To the reader: each result here is what a machine-learned model estimates the named functional would give, not a calculation or measurement. Some random noise has been added.

Property: pair binding energy; system: a substitutional Pd atom and a single Te atom replacing Ge side by side in germanium (remark: all defects neutral); ML-HSE06 value: 2.0 eV.
Applied to Be occupying one Ge site at an interface site in the RhSi (FeSi type)/Ge(001) stack (remark: an idealized interface), ML-r2SCAN gives the best-site segregation energy (interface minus semiconductor interior) as about -1.3 eV.
The ML-r2SCAN number for the interface segregation energy of a single Na interstitial at the interface of NbC on Si(001) (remark: an idealized interface) is -0.86 eV.
ML-HSE06 predicts the neutral complex binding energy for Cr substituting for Si and the Co interstitial side by side in 3C-SiC to be 2.81 eV.
[ML-r2SCAN] The relaxed adhesion energy (work per area to split the interface, minimized over which surface keeps the impurity) for the NiAl(110)/anti-rutile-type Ti2N(110) boundary decorated with 1.3e15 N atoms per square centimetre (remark: not checked against measurements) is 1.55 J/m2.
We report the ML-HSE06 pair binding energy (neutral charge states, negative if unbound) for a single Ag interstitial immediately neighbouring vanadium on the Ge sublattice in Ge (Fd-3m) as 1.2 eV.
At the ML-HSE06 level, the pairwise binding energy for an extra Ti atom between lattice sites directly beside Si substituting for O in monoclinic ZrO2 (remark: all defects neutral) is about 2.0 eV.
Result for an extra N atom between lattice sites attached to a monovacancy with two B substituted in its first shell in Si (Fd-3m) (remark: all defects neutral), ML-HSE06 level, interstitial-to-cluster binding energy: about 3.4 eV.
ML-r2SCAN predicts the interface segregation energy (referenced to the dopant inside the semiconductor, negative if the best interface site attracts it) for an interstitial Al atom at the interface between ZrVSi (relaxed from COD 9008332) and Ge(110) (remark: an idealized interface) to be -3.52 eV.
The ML-HSE06 functional places the total binding energy (neutral cluster relative to all its separate neutral parts, positive if bound) for the Mg2N2V cluster in silicon at 7.1 eV.
At the ML-HSE06 level, the binding energy for a complex of a single O interstitial and As substituting for W at nearest-neighbour separation in WSe2 (P63/mmc) (remark: all defects neutral) is about 0.4 eV.
In ML-HSE06, the neutral-pair binding energy (positive when the pair is more stable than its separate neutral parts) associated with the F_O substitutional defect and Li at a site normally held by Zn side by side in wurtzite ZnO is 3.00 eV.
